1. amorphous GeAsTe (atomic ratio Ge:As:Te = 37:19:44): ML-r²SCAN+rVV10 (remark: a learned potential made the glass) mass density 5.3 g/cm³
2. WMnLa₂N₄ (#62): ML-DFT (r2SCAN) m_h 2.1 m₀
3. (0001) Dy₅S₄ surface (#166): ML-RPBE DFT-RPBE adsorption energy E_ads of H -1.1 eV
4. (201) NaBrO₃ surface (#12): ML-r²SCAN+rVV10 ionisation energy 6.9 eV
5. amorphous In36Mg27W21Sn16 oxide: ML-r²SCAN+rVV10 (remark: a learned potential made the glass) mass density 6.2 g/cm³
6. interface between a-Zn₀.₈Ta₀.₂O₁.₃ and GaN: ML-r²SCAN with hybrid band edges (remark: a learned potential made the glass; this method failed a lab check) conduction band discontinuity (insulator minus the semiconductor) 0.3 eV
7. amorphous GeAsSbTe (atomic ratio Ge:As:Sb:Te = 10:22:32:36): ML-DFT (r2SCAN) (remark: a learned potential made the glass) static dielectric constant 35
8. Ca5GeB2 (I4/mcm), B and Ge on each other's sites, charge: 0: ML-DFT (r2SCAN) swap energy ΔE_swap for two nearby atoms 1.9 eV
9. Cd₂TeSe (#122), Te on the Cd site: ML-r²SCAN+rVV10 with HSE06 band edges (remark: further charges may be stable) (0/-1) defect level above the top of the valence band 1.4 eV
10. amorphous GaTaO4 on 4H-SiC: ML-r²SCAN with hybrid band edges (remark: a learned potential made the glass; this method failed a lab check) conduction band discontinuity (insulator minus the semiconductor) 0.4 eV
11. monoclinic Ta₂Se₃(101̄)/tetragonal CdZnTe₂(100) [zincblende (110)]: ML-r²SCAN+rVV10 with HSE06 band edges (remark: this method failed a lab check) φ_Bn 0.8 eV
12. Cs9Li3At4O16 (P21/c), temperature: 300: ML-r²SCAN+rVV10 directionally averaged lattice thermal conductivity κ_l at 300 K for a monoisotopic composition (Peierls–Boltzmann equation, r2SCAN) 0.6 W m⁻¹ K⁻¹
13. crystalline ScNiN2 on amorphous HfO2 with 4.5 O/nm² between them: ML-DFT (r2SCAN) (remark: a learned potential made the glass; this method failed a lab check) eWF 4.5 eV
14. amorphous Ti–Si–Y–O (15.3 at.% Ti, 14.9 at.% Si, 3.7 at.% Y and 66 at.% O): ML-hybrid DFT (HSE06) (remark: a learned potential made the glass) estimated band gap including tail states 4.4 eV
15. Hf2Ag (I4/mmm): ML-DFT-PBEsol bulk resistivity at room temperature 20 μΩ-cm
16. Sn₉PbO₂₀ (#65): ML-r²SCAN+rVV10 formation energy from the elements -1.8 eV per atom
17. CdAsP (#5), O incorporated on the P sublattice, at the chemical potential limit most favorable to the defect: ML-r²SCAN+rVV10 with HSE06 band edges (remark: further charges may be stable) defect formation energy E^f for a mid-gap Fermi level 1.9 eV
18. amorphous Ta–Hf–P–Si–O (13.9 at.% Ta, 7.3 at.% Hf, 4.5 at.% P, 4.5 at.% Si and 69.7 at.% O): ML-r²SCAN+rVV10 (remark: a learned potential made the glass) energy of formation from the elements -3.1 eV per atom
19. (001) SnY₄SbTe₂ surface (#10): ML-r²SCAN+rVV10 surface energy per unit area 1.1 J m-2
20. cubic Fe(111)/rhombohedral TlErS₂(0001): ML-r²SCAN+rVV10 with HSE06 band edges (remark: this method failed a lab check; 4f levels left out) φ_Bn 0.6 eV
21. (101) RhAg₃ surface (#122): an ML model of the study of adsorption in HSE06+D4 (starting from r²SCAN's structures) S adsorption energy (HSE06+D4) -1.6 eV
22. (111) CuMn₃N surface (#221): ML-DFT (r2SCAN) work function Φ 4.8 eV
23. HfGa₂Te₃ (#9): ML-HSE06 with spin-orbit coupling where it matters, averaged at 300 K, over all directions direction-averaged hole mass from HSE06 0.29 m₀
24. CsAuS4 (P212121), (001) surface: ML-r²SCAN+rVV10 ionisation energy 4.5 eV
25. TaNi₂Ga on a GaAs(100) substrate: ML-DFT (r2SCAN) interfacial energy γ 1.0 J m-2
26. MgGa2HfO6 (P-3): ML-r²SCANh optical permittivity ε_opt 3.6
27. amorphous GeTeSe (atomic ratio Ge:Te:Se = 31:34:35): ML-r²SCAN+rVV10 (remark: a learned potential made the glass) mass density 4.8 g/cm³
28. cubic RuGe(110)/cubic RbBr(110) interface: ML-r²SCAN+rVV10 (remark: this method failed a lab check) work of separation (WoS) 0.5 J m-2
29. Pt₂Mg₃Ba₂ (#12): ML-DFT (r2SCAN) plasma frequency 3.3 eV
30. TiPbO₃ (#167): ML-DFT (r2SCAN) m_h 0.6 m₀
31. half-Heusler YNiSb(100)/scheelite-type CaZnF₄(101) heterojunction: ML-r²SCAN+rVV10 with HSE06 band edges valence band offset ΔE_v (positive if lower in the substrate) 6.3 eV
32. amorphous Si97Y3 oxynitride with 5% N: ML-DFT (r2SCAN) (remark: a learned potential made the glass) form. energy -2.8 eV per atom